Machine-learning estimates, not calculations

ML-predicted r²SCAN+rVV10 gives I4/mmm Hf3Te2(001) on P-4m2 AlGaAs2(112) [zincblende (110)] (remark: this method failed a lab check: work of separation) an ideal work of separation of 0.28 J/m^2.